ML-r²SCAN+rVV10 predicts that C₂₂H₂₄CuN₁₄O₆ (space group P1̄) has a hole effective mass of 19 m_e.
ML-r²SCAN gives the (001) surface of CoRuO3 (space group Pnma) an ionization potential (IP) of 4.9 eV.